Estimated by a model fitted to DFT

| Formula | Symmetry | System | Theory | Result |
|---|---|---|---|---|
| α-Al$_2$O$_3$ | R$\bar{3}$c | Be–La defect pair (Be$_{Al}$–La$_{Al}$) | ML-predicted hybrid DFT (HSE06) | binding energy E$_b$ for neutral pair from neutral constituents (isolated defects minus complex) 0.95 eV |
| monoclinic HfO2 | P21/c | Cd on Hf's site next to interstitial O | estimated hybrid DFT (HSE06) | binding energy E$_b$ for Cd$_{Hf}$′′ + O$_{i}^{×}$ → (Cd$_{Hf}$-O$_{i}$)′′ (isolated defects minus complex) 0.38 eV |